Neural-network predictions for known or invented materials

When the CGaNbV(21-30) surface (space group P6_3mc) is calculated with an ML model of the study of adsorption in HSE06+D4 (starting from r2SCAN+rVV10's structures), the adsorption energy of H by HSE06+D4 is -0.73 eV.

We ran ML-RPBE on the AgRuSn2(10-10) surface (space group P-3m1) and found that its adsorption energy of O by RPBE is 0.93 eV.